Machine-learning estimates, not calculations

B2 HoMg(110) grown on cubic sodium selenide (110) by estimated r2SCAN+rVV10 (remark: this method failed a lab check: work of separation) => ideal work of separation (W_sep) 0.85 J m⁻²
orthorhombic chrome carbide (001) grown on hexagonal zirconium(10-10) by estimated r2SCAN+rVV10 => ideal work of separation (W_sep) 4.27 J m⁻²
Pm-3m CsHgF3(110) on F-43m TiPtSn(110) by estimated r2SCAN+rVV10 => ideal work of separation (W_sep) 2.48 J m⁻²
orthorhombic strontium pyrotantalate (010) grown on rhombohedral bismuth ferrite (11-20) by estimated r2SCAN+rVV10 => ideal work of separation (W_sep) 1.35 J m⁻²
CsCl-type NdCd(100) grown on cubic magnesium germanide (111) by estimated r2SCAN+rVV10 (remark: this method failed a lab check: work of separation) => ideal work of separation (W_sep) 1.5 J m⁻²
trigonal platinum diselenide (0001) grown on hexagonal silicon nitride (0001) by estimated r2SCAN+rVV10 (remark: this method failed a lab check: work of separation) => ideal work of separation (W_sep) 0.75 J m⁻²
cubic CoGa(111) grown on α-B₆O(0001) by estimated r2SCAN+rVV10 (remark: this method failed a lab check: work of separation) => ideal work of separation (W_sep) 3.53 J m⁻²
P42/mnm IrO2(100) on Pnna BiTaO4(010) by estimated r2SCAN+rVV10 (remark: this method failed a lab check: work of separation) => ideal work of separation (W_sep) 0.63 J m⁻²
P21/m NbSe3(001) on Fm-3m Co2FeAl(110) by estimated r2SCAN+rVV10 => ideal work of separation (W_sep) 1.81 J m⁻²
tetragonal CuMnAs(100) grown on cubic calcium(100) by estimated r2SCAN+rVV10 => ideal work of separation (W_sep) 1.84 J m⁻²
Pd-terminated PdCoO₂(0001) with a palladium(111) overlayer by estimated r2SCAN+rVV10 (remark: this method has passed no lab check, and failed one on pairs that react) => separation work 4.03 J m⁻²
monoclinic HgCdO₂(100) grown on orthorhombic AlInN₂(110) [wurtzite (10-10)] by estimated r2SCAN+rVV10 => ideal work of separation (W_sep) 1.48 J m⁻²
rhombohedral bismuth ferrite (11-20) grown on orthorhombic Bi₂TeO₅(100) by estimated r2SCAN+rVV10 => ideal work of separation (W_sep) 0.75 J m⁻²
cubic YPt₃(110) grown on perovskite potassium magnesium hydride (110) by estimated r2SCAN+rVV10 (remark: this method failed a lab check: work of separation) => ideal work of separation (W_sep) 2.55 J m⁻²
fcc nickel(100) grown on cubic tetrairon nitride (100) by estimated r2SCAN+rVV10 => ideal work of separation (W_sep) 5 J m⁻²
hexagonal NbAu₂(10-10) grown on orthorhombic titanium monosilicide (001) by estimated r2SCAN+rVV10 => ideal work of separation (W_sep) 3.68 J m⁻²